A fitted model's guesses for known or invented materials.

With ML-r2SCAN, we obtain for Cd2 Co5 Ge5 Y4 (Cm) a G-modulus of 52 GPa. With ML-r2SCAN, we obtain for Ca1 Ga1 Ru1 Sc1 (C2/m) a G-modulus of 24 GPa.